## magnesium molybdate (MgMoO4) (C2/m), (110) surface plane
ML-r2SCAN+U+rVV10 results
ionization potential: 7.2 eV

## β-Al0.5In0.5GaO3/β-Al0.5Ga1.5O3 on β-Al0.75Ga1.25O3(010)
an ML model of a dielectric-dependent hybrid+SOC results
remark: this method failed a lab check
hole barrier from the first layer into the second: 0.2 eV

## Rb3IO5 (Cmcm), Ru_O
ML-DD-RSH-CAM results
remark: further charges may be stable
transition level above valence band (+1/0): 4.0 eV

## intermetallic Ta2Mo (I4/mmm), (213) surface plane
ML-DFT (r2SCAN) results
work function: 4.0 eV

## mercury beryllium yttrium telluride Hg4BeY2Te8 (I-4m2)
ML-r2SCAN+rVV10 results
mean lattice thermal conductivity with one isotope of each element at 300 K by the Boltzmann equation in r2SCAN: 0.5 W/(m K)

## junction between In0.625Al0.25Ga0.125As and ZnxCd1−xSe (x = 0.3125) (substrate: InP(001))
ML-HSE06+SOC results
remark: this method failed a lab check
electron barrier from the first layer into the second: -0.1 eV

## aluminum silicon boron oxynitride glass (Si/(Al+Si+B) = 0.31, B/(Al+Si+B) = 0.3, N/(N+O) = 0.49)
ML-r2SCAN with HSE06's shift results
remark: a learned potential made the glass; this method failed a lab check
estimated Tauc gap: 5.0 eV

## palladium platinum sulfide PdPt4S5 (P212121)
ML-r2SCAN+rVV10 results
remark: without LO-TO splitting
top optical phonon: 456 cm⁻¹

## LaPO4(010) (monazite structure) with an Al(111) overlayer
ML-r2SCAN+rVV10 results
remark: this method failed a lab check
work of separation: 0.5 J/m²

## TiWO4 (Cm), (010) surface, from the bulk band edges
ML-r2SCAN+U results
ionization potential: 5.5 eV

## Mg5Ir4Al (C2/m)
ML-DFT (r2SCAN) results
plasma frequency: 4.2 eV

## Pb2MgBr6 (C2/m)
ML-r2SCAN+rVV10 results
energy of formation: -1.2 eV per atom

## Ag2SrSiS4 (I222)
ML-HSE06, on the structure from r2SCAN+rVV10 results
electronic permittivity in HSE06: 5.5

## BaNi2Si2 (I4/mmm), (001) surface
ML-DFT (r2SCAN) results
surface energy: 0.8 J/m²

## rubidium strontium uranium selenide Rb3Sr2USe6 (C2/m), Sr and Rb on each other's sites, charge: 0
ML-DFT (r2SCAN) results
energy to exchange two nearby atoms: 0.3 eV

## Zr4GaN2 (P63/mmc), (10-13) surface
ML-DFT (r2SCAN) results
work function: 3.6 eV